Machine-learning estimates (not first-principles results):

With ML-r²SCAN, we obtain for Sr2CePt4Sn3 in P-4m2 a product of resistivity and mean free path of 25.5 ×10⁻¹⁶ Ω m².

With ML-HSE, we obtain for nitrogen on the oxygen site in tetragonal BaZrO3 in I4/mcm (remark: further charges may be stable) a (1+/0) donor level below the conduction band of 3.12 eV.

With ML-r2SCAN+rVV10, we obtain for Sr4Ni2OZn in P-6m2 an imaginary part of the dielectric function at 633 nm of 9.3.

With ML-r²SCAN, we obtain for tetragonal La2MnCu3Ge4 in P-4m2 a predicted energy gap including spin-orbit interaction of 0.00 eV.